Estimates for ideal, clean interfaces

With ML-predicted r2SCAN+rVV10, we obtain for Pnnm CrB4(101) on Pnma ZrGe(110) an interface separation energy of 2.45 J/m². Calculations on YSi(010) covered by TaP(001) with ML-predicted r2SCAN+rVV10 yield an interface separation energy of 2.83 J/m². With ML-predicted r2SCAN+rVV10, we obtain for Ti6Ge5(010) covered by NdPt2(110) an interface separation energy of 3.53 J/m². Calculations on MgCu2(110) covered by TiIr3(111) with ML-predicted r2SCAN+rVV10 yield an interface separation energy of 3.79 J/m². With ML-predicted r2SCAN+rVV10, we obtain for DyH2(110) covered by Pd5B2(100) an interface separation energy of 2.93 J/m². With ML-predicted r2SCAN+rVV10, we obtain for Pm-3m ZrIr3(111) on Pm-3m ZrRu(111) an interface separation energy of 4.47 J/m². Calculations on P6/mmm YB2(10-11) on Pbcn V2C(111) with ML-predicted r2SCAN+rVV10 yield an interface separation energy of 3.67 J/m². Calculations on Pm-3m YPd3(100) on P63/mmc CuScO2(11-20) with ML-predicted r2SCAN+rVV10 (remark: this method failed a lab check: work of separation) yield an interface separation energy of 2 J/m². With ML-predicted r2SCAN+rVV10, we obtain for P63/mmc Ti2AlN(0001) on R-3m Bi4Te3(01-15) (remark: this method failed a lab check: work of separation) an interface separation energy of 2.73 J/m². Calculations on V3B4(110) covered by Cu(111) with ML-predicted r2SCAN+rVV10 yield an interface separation energy of 3.79 J/m². Calculations on P21/c TaON(100) on Fm-3m MnS(100) with ML-predicted r2SCAN+rVV10 yield an interface separation energy of 1.22 J/m². Calculations on FeSi(110) covered by Ti3B4(001) with ML-predicted r2SCAN+rVV10 (remark: this method failed a lab check: work of separation) yield an interface separation energy of 4.02 J/m². With ML-predicted r2SCAN+rVV10, we obtain for Mg3Nb6O11(10-10) covered by BiTi8O7(010) (remark: this method failed a lab check: work of separation) an interface separation energy of 1.77 J/m². Calculations on Fd-3m MgIn2S4(100) on Fm-3m MgSe(100) with ML-predicted r2SCAN+rVV10 yield an interface separation energy of 0.41 J/m². With ML-predicted r2SCAN+rVV10, we obtain for SrIn2P2(0001) covered by GaAs(111)A an interface separation energy of 1.54 J/m². Calculations on MgAl2O4(100) covered by ErAs(100) with ML-predicted r2SCAN+rVV10 (remark: this method failed a lab check: work of separation) yield an interface separation energy of 1.72 J/m². With ML-predicted r2SCAN+rVV10, we obtain for TlBr(110) covered by ZnO(11-20) an interface separation energy of 0.55 J/m². With ML-predicted r2SCAN+rVV10, we obtain for P4/mbm Ta3B2(100) on I4/mmm Gd2BiO2(103) an interface separation energy of 2.49 J/m². With ML-predicted r2SCAN+rVV10, we obtain for Cd(0001) on top of NiGe(011) (remark: this method has passed no lab check, and failed one on pairs that react) a work of interfacial separation per unit area of 1.41 J/m². With ML-predicted r2SCAN+rVV10, we obtain for In2Ge2O7(010) covered by Na3P(0001) an interface separation energy of 1.96 J/m². With ML-predicted r2SCAN+rVV10, we obtain for Pd4Se(001) covered by CuAl2(211) an interface separation energy of 4.22 J/m². Calculations on Fm-3m Au(100) on P-6m2 WC(10-11) with ML-predicted r2SCAN+rVV10 yield an interface separation energy of 3.4 J/m². Calculations on MgB2(10-10) covered by AlB2(10-12) with ML-predicted r2SCAN+rVV10 yield an interface separation energy of 3.35 J/m². Calculations on BiPO4(0001) covered by Pb3O4(110) with ML-predicted r2SCAN+rVV10 yield an interface separation energy of 0.61 J/m². With ML-predicted r2SCAN+rVV10, we obtain for Nb3Ge(110) covered by Hf3Ge2(110) an interface separation energy of 4.42 J/m². With ML-predicted r2SCAN+rVV10, we obtain for RbHoO2(0001) covered by Zr2InN(0001) (remark: this method failed a lab check: work of separation) an interface separation energy of 0.51 J/m². With ML-predicted r2SCAN+rVV10, we obtain for TiN(100) covered by ZrSi2(010) an interface separation energy of 1.95 J/m². With ML-predicted r2SCAN+rVV10, we obtain for AcCl3(10-10) covered by NiS(11-20) (remark: this method failed a lab check: work of separation) an interface separation energy of 0.29 J/m². Calculations on Ir(001) on Ta-ended TaN(0001) (ε-TaN structure) with ML-predicted r2SCAN+rVV10 (remark: this method has passed no lab check, and failed one on pairs that react) yield a work of interfacial separation per unit area of 7.17 J/m². Calculations on ScNiSb(110) covered by WN(10-10) with ML-predicted r2SCAN+rVV10 (remark: this method failed a lab check: work of separation) yield an interface separation energy of 1.42 J/m². With ML-predicted r2SCAN+rVV10, we obtain for Ir(111) on top of B-terminated YB2(0001) (remark: this method has passed no lab check, and failed one on pairs that react) a work of interfacial separation per unit area of 5.51 J/m². With ML-predicted r2SCAN+rVV10, we obtain for HfS3(001) covered by Cu3Ge(100) (remark: this method failed a lab check: work of separation) an interface separation energy of 0.46 J/m².